Surrogate-model predictions

Formula	Space group	System	Method	Remark	Result
4H-SiC	-	Au at a site normally held by Si with the Mo-on-Si substitution as its nearest neighbour	ML-estimated HSE06	-	binding energy (positive if they attract) (Au_Si(-1) + Mo_Si(+1) → Au_Si–Mo_Si(0)) 1.15 eV
monoclinic ZrO2	-	Pd on interstitial sites in the +4 charge state	ML-r2SCAN	-	migration enthalpy 3.4 eV
α-Al2O3	-	As_Al-Fe_Al complex	surrogate HSE06	-	binding energy with the Fermi level at mid-gap 0.53 eV
monoclinic HfO2	P21/c	Nb replacing a Hf atom next to a Te atom occupying an O site	estimated HSE06	shallow levels aren't counted	transition level above valence band (+5/+3) 1.1 eV
wurtzite GaN	P63mc	Re on Ga's site next to Y on Ga's site	ML-estimated HSE06	-	neutral complex dissociation energy 0.24 eV
zinc-blende GaAs	-	Cl atom at an interstitial site beside Be in place of one Ga atom	ML-HSE06	shallow levels aren't counted	energy of the 0/-1 transition below the conduction band bottom 0.26 eV
β-Ga2O3	C2/m	Mn_Ga substitution next to interstitial O	ML-predicted HSE06	-	association energy for Mn_Ga(+1) + O_i(0) → Mn_Ga–O_i(+1) 0.42 eV
diamond cubic Si	-	complex of H at an interstitial site and one Se atom in place of a host Si atom at nearest-neighbour separation	ML-estimated HSE06	shallow levels aren't counted	energy of the +1/0 transition above the valence band top 1.04 eV
garnet Y3Al5O12	-	Ge_i with charge 0	ML-r2SCAN	-	migration barrier 0.59 eV